Learned estimates of DFT results (not first-principles results).

La6PtSe4 (Cmcm) was studied in ML-r2SCAN, where its ωp equals 2.20 eV.
Ni₂IrSn₄ (C2/m, #12) was studied in ML-r2SCAN, where its ωp equals 4.91 eV.
Sc₂PtP (Amm2, #38) was studied in ML-r2SCAN, where its ωp equals 3.54 eV.
Y₅ScRh₆ (Cmmm, #65) was studied in ML-r2SCAN, where its ωp equals 4.39 eV.
Within ML-r2SCAN, InAg3La (Cmcm) is found to have an ωp of 3.86 eV.
Within ML-r2SCAN, TbScFe₂Si₄ (P2₁/m, #11) is found to have an ωp of 2.28 eV.
LaScCuRhO₆ (P4/nmm, #129) was studied in ML-r2SCAN, where its ωp equals 1.44 eV.
ScCu4In (F-43m) was studied in ML-r2SCAN, where its ωp equals 1.40 eV.